Machine-learning estimates, not calculations

1. 4H-SiC, complex of substitutional B on the C sublattice and an extra, interstitial Cl atom: estimated HSE06 complex binding energy with E_F at the valence band's top 1.68 eV
2. monoclinic HfO2 (space group P21/c), vacancy of Hf next to interstitial K: estimated HSE06 binding energy in the neutral charge state 6.07 eV
3. wurtzite GaN, V_Ga-O_i pair: surrogate HSE06 energy gain upon v_Ga(+1) + O_i(0) → v_Ga–O_i(+1) 2.72 eV
4. wurtzite AlN (space group P63mc), Sb_Al-N_i pair: ML-HSE06 binding energy (positive if they attract) (Sb_Al(+2) + N_i(-1) → Sb_Al–N_i(+1)) 1.73 eV
5. hexagonal La2O3, Hf on La's site next to interstitial Cu: estimated HSE06 neutral-state association energy 1.3 eV
6. silicon, nearest-neighbour pair of the Cl interstitial and interstitial Mn: ML-estimated HSE06 charge-neutral pair binding energy 1.31 eV
7. crystalline InGaZnO4, with Ga and Zn ordered in rows, Ti at a site normally held by Ga in the first coordination shell of Hf at a site normally held by Zn: ML-predicted HSE06 neutral binding energy -0.44 eV
8. CuAu-I ordered InGaAs2, B substituting for In with Ti on the In sublattice as its nearest neighbour, an ordered alloy: ML-predicted HSE06 fixed-charge binding energy for B_In(0) + Ti_In(+1) → B_In–Ti_In(+1) -0.09 eV
9. rutile GeO2 (space group P42/mnm), Ga on Ge's site next to S on O's site: surrogate HSE06 stabilization energy of the pair in Ga_Ge(-1) + S_O(+4) → Ga_Ge–S_O(+3) 2.14 eV
10. zinc-blende AlAs, first-neighbour pair formed by Ga occupying one As site and one P atom in place of a host Al atom: estimated HSE06 binding energy for E_F pinned at mid-gap 2.05 eV
11. monoclinic ZrO2, Ta on Zr's site next to interstitial Cu: ML-estimated HSE06 binding energy, neutral complex from neutral partners 0.62 eV
12. anatase TiO2 (space group I41/amd), interstitial H complexed with interstitial vanadium: ML-HSE06 complex binding energy (positive = bound) for neutral pair from neutral constituents 0.11 eV
13. rhombohedral LaAlO3 (space group R-3c), In on Al's site next to interstitial Fe: ML-predicted HSE06 binding energy, neutral complex from neutral partners 0.19 eV
14. orthorhombic Si2N2O, complex of the B-on-Si substitution and In on the Si sublattice at nearest-neighbour separation: ML-HSE06 pair binding energy for a Fermi level at the valence band's top 0.96 eV
15. zinc-blende SiGe (space group F-43m), Bi on Ge's site next to interstitial Cu, an ordered alloy: surrogate HSE06 complex binding energy with E_F at the conduction band's bottom 0.57 eV
16. bulk hexagonal BN, one Sn atom in place of a host B atom with O occupying one N site as its nearest neighbour: ML-estimated HSE06 pair binding energy for a Fermi level at the valence band's top -0.9 eV
17. zinc-blende InP, S_P-W_In pair: estimated HSE06 pair binding energy (S_P(+1) + W_In(0) + e⁻ → S_P–W_In(0)) 0.5 eV
18. zinc-blende ZnS, Te at a S site beside Mg in place of one Zn atom: ML-HSE06 binding energy (positive if they attract) (Fermi level at mid-gap) 0.02 eV
19. bulk 2H-MoS2, Sc on Mo's site next to interstitial O: surrogate HSE06 binding energy (positive if they attract) (Sc_Mo(-1) + O_i(0) + h⁺ → Sc_Mo–O_i(0)) 0.46 eV
20. α-Al2O3, Ta_Al-N_i pair: surrogate HSE06 Fermi-level-dependent binding energy at mid-gap 2.26 eV
21. wurtzite ZnO (space group P63mc), Ca on Zn's site next to a vacancy of Zn: ML-HSE06 binding energy of the complex formed via Ca_Zn(0) + v_Zn(-2) → Ca_Zn–v_Zn(-2) 0.24 eV
22. 2H-WSe2, S on the Se sublattice next to substitutional Re on the W site: estimated HSE06 fixed-charge binding energy (q = 0) -0.04 eV
23. diamond, nearest-neighbour pair of O at an interstitial site and an interstitial Co atom: ML-predicted HSE06 binding energy (positive if they attract) (Co_i(+1) + O_i(-2) → Co_i–O_i(-1)) 3.74 eV
24. β-Ga2O3 (space group C2/m), Fe on Ga's site next to interstitial Cr: surrogate HSE06 complex binding energy for total charge +2 0.11 eV
25. HfZrO4 (space group Pc), W-on-Zr substitution paired with Sc at a site normally held by Hf at nearest-neighbour distance, an ordered alloy: ML-HSE06 binding energy of the pair in charge state -5 -0.36 eV
26. zinc-blende ZnSe, Ta substituting for Zn and the N-on-Se substitution side by side: surrogate HSE06 binding energy at E_F = the valence band's top 0.81 eV